A fitted model's guesses for possibly hypothetical materials:

Formula  Symmetry  Case  Method  Remark  Result
LaRh₂Zr  Cmcm, orthorhombic  (131) surface  ML-RPBE  -  DFT-RPBE COOH adsorption energy -1.66 eV
La(001)/rutile-type MgF₂(101) interface  -  -  ML-r2SCAN+rVV10 with HSE06 band edges  -  n-type Schottky barrier height 1.79 eV
BaNi₂Sb  Cmmm, orthorhombic  -  ML-r2SCAN  -  predicted band gap 0.00 eV
Nb₃W gate on amorphous Al₂O₃  -  -  ML-r2SCAN  a learned potential made the glass; this method failed a lab check  EWF 3.88 eV